| Crystal | Symmetry | Case | Functional | Remark | Transition level below conduction band (0/-1) [eV] |
|---|---|---|---|---|---|
| tetragonal SrSb₂O₄ | I4₁/a, No. 88 | V_O | ML-HSE06 | further charges may be stable | 0.36 |
| triclinic Nb₆Sr₁₄O₂₉ | P1, No. 1 | Sn_O | ML-HSE06 | further charges may be stable | 1.21 |
| monoclinic Ga₂Cu₂TeS₃ | C2, No. 5 | N_S | ML-DD-RSH-CAM | further charges may be stable | 1.79 |
| hexagonal Cu₂ZnB₆C₆ | P6̄2m, No. 189 | Bᵢ | ML-DD-RSH-CAM | further charges may be stable | 0.47 |